Estimates from a network trained on simulations for real and hypothetical materials (not first-principles results):

Compound	Space group	Case	Functional	VBM depth below vacuum [eV]
SSn2Te	P21/m	(100) face, from the bulk band edges	ML-r2SCAN+rVV10	4.38